ML estimates for known or invented materials:

compound; symmetry; method; plasma frequency [eV]
KLiZnSbP; P4/nmm; ML-DFT-r2SCAN; 4.45
Sr6AgZn5; Cmmm; ML-DFT-r2SCAN; 4.35